triclinic OSi₃As₂ [P1], interstitial H atom, under the most favorable growth conditions for the defect | ML-r²SCAN with HSE06 band edges (remark: further charges may be stable) | formation energy at the VBM for charge state 0 1.5 eV
Ti3AuN [Cmcm] | ML-r2SCAN | second-order elastic constant C66 92 GPa